| formula | method | remark | Young's modulus [GPa] |
|---|---|---|---|
| a-Ba0.5Si0.4Zr0.1O1.21N0.2 | ML-r²SCAN+rVV10 | a learned potential made the glass | 59 |